Estimates for ideal, clean interfaces

Cu₂SnTe₃ (010) (Imm2)/Sc₂Se₃ (001) (Fddd) / estimated r2SCAN+rVV10 (remark: this method failed a lab check: work of separation) / work per unit area to separate the interface into two free surfaces: 0.35 J/m²
TbMg (100) (Pm-3m)/SrZnF₄ (001) (I4₁/a) / estimated r2SCAN+rVV10 (remark: this method failed a lab check: work of separation) / work per unit area to separate the interface into two free surfaces: 2.99 J/m²
film of Rh (001) on LiAlO₂ (100) (γ-LiAlO2 type) / estimated r2SCAN+rVV10 (remark: this method failed a lab check: a work of adhesion's change between two substrates) / reversible work per unit area to separate the interface into two free surfaces: 0.94 J/m²
HfTe₃ (001) (P2₁/m)/TaRu (111) (P4/mmm) / estimated r2SCAN+rVV10 / work per unit area to separate the interface into two free surfaces: 1.88 J/m²
RbTmS₂ (10-14) (R-3m)/CaI₂ (0001) (P-3m1) / estimated r2SCAN+rVV10 / work per unit area to separate the interface into two free surfaces: 0.23 J/m²
Ni₃S₂ (21-31) (R32)/LaLuO₃ (111) (Pnma) / estimated r2SCAN+rVV10 (remark: this method failed a lab check: work of separation) / work per unit area to separate the interface into two free surfaces: 1.11 J/m²
P63/mmc AuSn(0001) on Immm Nb3B4(001) / estimated r2SCAN+rVV10 / work per unit area to separate the interface into two free surfaces: 3.15 J/m²
I-42d CuPN2(110) on P-3m1 ZrS2(0001) / estimated r2SCAN+rVV10 / work per unit area to separate the interface into two free surfaces: 0.55 J/m²
NiB (110) (Cmcm)/BaNb₇O₉ (001) (P4/mmm) / estimated r2SCAN+rVV10 / work per unit area to separate the interface into two free surfaces: 1.72 J/m²
AlB₂ (10-12) (P6/mmm)/Ti (10-10) (P6₃/mmc) / estimated r2SCAN+rVV10 / work per unit area to separate the interface into two free surfaces: 5.47 J/m²
NiF₂ (101) (P4₂/mnm)/CuInSe₂ (101) (I-42d) / estimated r2SCAN+rVV10 / work per unit area to separate the interface into two free surfaces: 0.45 J/m²
Ru (0001) (P6₃/mmc)/Sr₃Ti₂O₇ (001) (I4/mmm) / estimated r2SCAN+rVV10 (remark: this method failed a lab check: work of separation) / work per unit area to separate the interface into two free surfaces: 0.99 J/m²
TiSi (001) (Pnma)/NbRh₃ (111) (Pm-3m) / estimated r2SCAN+rVV10 / work per unit area to separate the interface into two free surfaces: 3.85 J/m²
Pd (100) (Fm-3m)/TiC (100) (Fm-3m) / estimated r2SCAN+rVV10 / work per unit area to separate the interface into two free surfaces: 3.03 J/m²
VNi₃ (001) (I4/mmm)/NbPd₃ (101) (I4/mmm) / estimated r2SCAN+rVV10 / work per unit area to separate the interface into two free surfaces: 4.65 J/m²
Pd₂Si (10-10) (P-62m)/TbVO₄ (100) (I4₁/amd) / estimated r2SCAN+rVV10 (remark: this method failed a lab check: work of separation) / work per unit area to separate the interface into two free surfaces: 1.18 J/m²
YH₂ (110) (Fm-3m)/ZnSiO₃ (100) (C2/c) / estimated r2SCAN+rVV10 (remark: this method failed a lab check: work of separation) / work per unit area to separate the interface into two free surfaces: 2.61 J/m²
Fd-3m LiGa(111) on P63mc MgTe(10-10) / estimated r2SCAN+rVV10 (remark: this method failed a lab check: work of separation) / work per unit area to separate the interface into two free surfaces: 0.71 J/m²
film of Cr (110) on MoSi-terminated Mo₃Si (001) (A15 type) / estimated r2SCAN+rVV10 (remark: this method has passed no lab check, and failed one on pairs that react) / reversible work per unit area to separate the interface into two free surfaces: 4.57 J/m²
Ta₂Te₃ (20-1) (C2/m)/PdHg (101) (P4/mmm) / estimated r2SCAN+rVV10 / work per unit area to separate the interface into two free surfaces: 0.79 J/m²
PrHg (111) (Pm-3m)/WC (10-10) (P-6m2) / estimated r2SCAN+rVV10 / work per unit area to separate the interface into two free surfaces: 2.88 J/m²
P6422 TaSi2(0001) on Fm-3m LiI(110) / estimated r2SCAN+rVV10 (remark: this method failed a lab check: work of separation) / work per unit area to separate the interface into two free surfaces: 0.75 J/m²
Pnma NiGe(001) on Pnna GeAsSe(001) / estimated r2SCAN+rVV10 (remark: this method failed a lab check: work of separation) / work per unit area to separate the interface into two free surfaces: 0.7 J/m²
Si₃Ge (112) (P-4m2) [diamond structure (110)]/CaBr₂ (010) (Pnnm) / estimated r2SCAN+rVV10 / work per unit area to separate the interface into two free surfaces: 0.57 J/m²
Nb₂C (100) (Pnma)/CdAs₂O₆ (10-10) (P-31m) / estimated r2SCAN+rVV10 (remark: this method failed a lab check: work of separation) / work per unit area to separate the interface into two free surfaces: 4.28 J/m²
GaN (110) (F-43m)/C (111) (Fd-3m) / estimated r2SCAN+rVV10 / work per unit area to separate the interface into two free surfaces: 4.23 J/m²
Cr (100) (Im-3m)/BaNbO₃ (100) (Pm-3m) / estimated r2SCAN+rVV10 / work per unit area to separate the interface into two free surfaces: 3.34 J/m²
TaIr₃ (100) (Pm-3m)/BaTiO₃ (100) (P4mm) / estimated r2SCAN+rVV10 (remark: this method failed a lab check: work of separation) / work per unit area to separate the interface into two free surfaces: 3.8 J/m²
Ti₂InN (0001) (P6₃/mmc)/CaTi₂O₄ (021) (Cmcm) / estimated r2SCAN+rVV10 / work per unit area to separate the interface into two free surfaces: 3.32 J/m²
CuPd(110) on TiAl-ended Ti3AlC(001) (antiperovskite structure) / estimated r2SCAN+rVV10 (remark: this method has passed no lab check, and failed one on pairs that react) / reversible work per unit area to separate the interface into two free surfaces: 3.78 J/m²
LaNi₂ (110) (Fd-3m)/CaHCl (001) (P4/nmm) / estimated r2SCAN+rVV10 (remark: this method failed a lab check: work of separation) / work per unit area to separate the interface into two free surfaces: 0.3 J/m²
I4/mcm Ta2B(101) on Fd-3m LiZn(111) / estimated r2SCAN+rVV10 / work per unit area to separate the interface into two free surfaces: 2.87 J/m²